# Learned estimates of DFT results

ScSbPb3F13 (space group Cmcm); ML-r2SCAN (remark: without LO-TO splitting); top zone-centre optical mode 568 1/cm
Ni12CaBa3As8 (space group Pmm2); ML-r2SCAN; modulus of elasticity in shear 34 GPa